Fm-3m NaI (100)/I4/mmm OsAl<sub>2</sub> (101) interface by ML-r²SCAN+rVV10 with HSE06 band edges => valence band lineup (NaI measured from OsAl<sub>2</sub>) -2.73 eV
P2<sub>1</sub> AsS<sub>2</sub> (100)/Fd-3m Ge (111) interface by ML-r²SCAN+rVV10 with HSE06 band edges => valence band lineup (AsS<sub>2</sub> measured from Ge) -1.20 eV
C2/m Ga<sub>2</sub>O<sub>3</sub> (100)/Fm-3m Rb<sub>2</sub>O (111) interface, lattice match 2 by ML-r²SCAN+rVV10 with HSE06 band edges => valence band lineup (Ga<sub>2</sub>O<sub>3</sub> measured from Rb<sub>2</sub>O) -3.59 eV
Fm-3m CaF<sub>2</sub> (111)/P6<sub>3</sub>mc InN (0001)A interface by ML-r²SCAN+rVV10 with HSE06 band edges => valence band lineup (CaF<sub>2</sub> measured from InN) -4.53 eV
P2/c Lu<sub>2</sub>WO<sub>6</sub> (100)/Pm-3m BaSnO<sub>3</sub> (100) interface, lattice match 4 by ML-r²SCAN+rVV10 with HSE06 band edges => valence band lineup (Lu<sub>2</sub>WO<sub>6</sub> measured from BaSnO<sub>3</sub>) -0.68 eV
R-3c PrAlO<sub>3</sub> (11-20)/Fd-3m Si (100) interface by ML-r²SCAN+rVV10 with HSE06 band edges (remark: 4f levels left out) => valence band lineup (PrAlO<sub>3</sub> measured from Si) -3.99 eV
P6<sub>3</sub>/mmc GaS (0001)/P-3m1 CaMg<sub>2</sub>N<sub>2</sub> (10-11) interface, lattice match 4 by ML-r²SCAN+rVV10 with HSE06 band edges => valence band lineup (GaS measured from CaMg<sub>2</sub>N<sub>2</sub>) -1.66 eV
Pnma MgB<sub>4</sub> (001)/C2/c Ta<sub>2</sub>O<sub>5</sub> (100) interface by ML-r²SCAN+rVV10 with HSE06 band edges => valence band lineup (MgB<sub>4</sub> measured from Ta<sub>2</sub>O<sub>5</sub>) 4.27 eV
F-43m CdSe (100)/Fd-3m Ge (110) interface, lattice match 4 by ML-r²SCAN+rVV10 with HSE06 band edges => valence band lineup (CdSe measured from Ge) -1.35 eV
F-43m GaAs (100)/P4/nmm BiOF (001) interface by ML-r²SCAN+rVV10 with HSE06 band edges => valence band lineup (GaAs measured from BiOF) 3.80 eV
Pbcn MgTe<sub>2</sub>O<sub>5</sub> (110)/P-43m Cu<sub>3</sub>NbS<sub>4</sub> (110) interface, lattice match 2 by ML-r²SCAN+rVV10 with HSE06 band edges => valence band lineup (MgTe<sub>2</sub>O<sub>5</sub> measured from Cu<sub>3</sub>NbS<sub>4</sub>) -0.76 eV
Fd-3m MgSc<sub>2</sub>S<sub>4</sub> (110)/P-3m1 CaI<sub>2</sub> (0001) interface by ML-r²SCAN+rVV10 with HSE06 band edges => valence band lineup (MgSc<sub>2</sub>S<sub>4</sub> measured from CaI<sub>2</sub>) 0.37 eV
P-6m2 GaSe (0001)/R-3m La<sub>2</sub>GeI<sub>2</sub> (0001) interface, lattice match 2 by ML-r²SCAN+rVV10 with HSE06 band edges => valence band lineup (GaSe measured from La<sub>2</sub>GeI<sub>2</sub>) -0.27 eV
Pmc21 InGaN2(010) [wurtzite (10-10)] on Fd-3m Si(100), fit 3 by ML-r²SCAN+rVV10 with HSE06 band edges => valence band lineup (InGaN<sub>2</sub> measured from Si) -1.21 eV
P-3m1 CaO2H2(0001) on I-43d Bi4Si3O12(100) by ML-r²SCAN+rVV10 with HSE06 band edges => valence band lineup (CaO<sub>2</sub>H<sub>2</sub> measured from Bi<sub>4</sub>Si<sub>3</sub>O<sub>12</sub>) 0.32 eV
I41/a BaWO4(101) on Fm-3m Mg2Sn(111) by ML-r²SCAN+rVV10 with HSE06 band edges => valence band lineup (BaWO<sub>4</sub> measured from Mg<sub>2</sub>Sn) -5.56 eV
P-4m2 Ga<sub>2</sub>AsP (100) [zincblende (110)]/F-43m GaAs (110) interface by ML-r²SCAN+rVV10 with HSE06 band edges => valence band lineup (Ga<sub>2</sub>AsP measured from GaAs) -0.18 eV
Fm-3m NaBr (110)/Pmn2<sub>1</sub> AgCu<sub>2</sub>PS<sub>4</sub> (110) interface by ML-r²SCAN+rVV10 with HSE06 band edges => valence band lineup (NaBr measured from AgCu<sub>2</sub>PS<sub>4</sub>) -1.70 eV
P-3m1 MgBr<sub>2</sub> (0001)/Pbam Bi<sub>2</sub>Al<sub>4</sub>O<sub>9</sub> (001) interface, lattice match 2 by ML-r²SCAN+rVV10 with HSE06 band edges => valence band lineup (MgBr<sub>2</sub> measured from Bi<sub>2</sub>Al<sub>4</sub>O<sub>9</sub>) -1.97 eV
P4/nmm PrSF (001)/P4/nmm LaOF (101) interface by ML-r²SCAN+rVV10 with HSE06 band edges (remark: 4f levels left out) => valence band lineup (PrSF measured from LaOF) 1.13 eV
F-43m InSb (110)/P6<sub>3</sub>/mmc Li<sub>3</sub>P (10-10) interface by ML-r²SCAN+rVV10 with HSE06 band edges => valence band lineup (InSb measured from Li<sub>3</sub>P) 0.44 eV
P4<sub>2</sub>/mnm GeO<sub>2</sub> (110)/P4mm BaTiO<sub>3</sub> (100) interface by ML-r²SCAN+rVV10 with HSE06 band edges => valence band lineup (GeO<sub>2</sub> measured from BaTiO<sub>3</sub>) -0.70 eV
P4<sub>2</sub>/nmc HfO<sub>2</sub> (101)/F-43m GaSb (110) interface by ML-r²SCAN+rVV10 with HSE06 band edges => valence band lineup (HfO<sub>2</sub> measured from GaSb) -4.03 eV
I-42m Cu<sub>2</sub>HgSiTe<sub>4</sub> (001)/Fd-3m Si (100) interface, lattice match 2 by ML-r²SCAN+rVV10 with HSE06 band edges => valence band lineup (Cu<sub>2</sub>HgSiTe<sub>4</sub> measured from Si) 0.17 eV